Estimated by a model fitted to DFT

Task: estimate the ML-HSE06 result for Zr replacing Al paired with Sn replacing Al in α-alumina (remark: shallow levels aren't counted).
Answer: charge-state transition level (2+/0) referenced to the VBM 4.81 eV

Task: estimate the ML-estimated HSE06 result for S replacing C paired with F replacing C in 4H-silicon carbide (remark: shallow levels aren't counted).
Answer: charge-state transition level (0/-) referenced to the VBM 3.08 eV

Q: What does surrogate HSE06 give for Hf replacing Si paired with B replacing Si in quartz (silica) (No. 154) (remark: shallow levels aren't counted)?
A: The charge-state transition level (0/-) referenced to the VBM is 2.1 eV.

Task: estimate the ML-estimated HSE06 result for C on P's site next to Sr on Ga's site in zinc-blende GaP (F-43m) (remark: shallow levels aren't counted).
Answer: charge-state transition level (-/2-) referenced to the VBM 0.9 eV

Task: estimate the ML-predicted HSE06 result for Nb on Hf's site next to Ta on Hf's site in monoclinic HfO2 (P21/c) (remark: shallow levels aren't counted).
Answer: charge-state transition level (0/-) referenced to the VBM 4.75 eV